Surrogate-model predictions

estimated HSE06 run on cubic yttrium oxide (space group Ia3̄), arsenic substituting for oxygen adjacent to manganese in an interstitial position (remark: shallow levels aren't counted) finished: transition level above valence band (+4/+3) = 1.41 eV
estimated HSE06 run on polar orthorhombic hafnium oxide (space group Pca2₁), copper in an interstitial position adjacent to lithium in an interstitial position finished: binding energy (positive if they attract) (Cu_i(-3) + Li_i(-1) → Cu_i–Li_i(-4)) = 0.47 eV
surrogate HSE06 run on CuAu-I ordered In₀.₅Ga₀.₅As (space group P4̄m2), aluminum substituting for indium adjacent to magnesium substituting for gallium, an ordered alloy finished: binding energy (positive if they attract) (Al_In(0) + Mg_Ga(-1) → Al_In–Mg_Ga(-1)) = 0 eV
ML-estimated HSE06 run on sinoite (disilicon dinitride oxide), phosphorus substituting for silicon adjacent to copper in an interstitial position (remark: shallow levels aren't counted) finished: transition level above valence band (0/-1) = 5.1 eV
surrogate HSE06 run on diamond-cubic germanium, substitutional vanadium impurity adjacent to carbon in an interstitial position (remark: shallow levels aren't counted) finished: transition level above valence band (+1/0) = 0.18 eV
ML-predicted r²SCAN run on zinc-blende ZnS, migration of the N_S–V_S pair, -1 charge state finished: migration barrier = 2.61 eV
ML-estimated HSE06 run on α-quartz SiO2 (space group P3221), N on O's site next to P on O's site (remark: shallow levels aren't counted) finished: transition level above valence band (+4/+3) = 0.01 eV
surrogate HSE06 run on wurtzite aluminum nitride, indium substituting for aluminum adjacent to rhenium substituting for aluminum finished: binding energy (positive if they attract) (In_Al(0) + Re_Al(+3) → In_Al–Re_Al(+3)) = -0.12 eV
ML-predicted HSE06 run on wurtzite GaN (space group P63mc), Al on Ga's site next to Y on Ga's site finished: binding energy (positive if they attract) (Al_Ga(0) + Y_Ga(0) → Al_Ga–Y_Ga(0)) = 0.03 eV
ML-HSE06 run on theta-alumina (space group C2/m), niobium substituting for aluminum adjacent to potassium in an interstitial position (remark: shallow levels aren't counted) finished: transition level above valence band (+3/+2) = 2.73 eV
surrogate r²SCAN run on zinc-blende ZnSe, Coᵢ diffusion, +1 charge state finished: migration barrier = 0.38 eV
surrogate HSE06 run on cubic indium oxide, silicon substituting for indium adjacent to chlorine in an interstitial position finished: binding energy (positive if they attract) (Fermi level at the conduction band's bottom) = 0.3 eV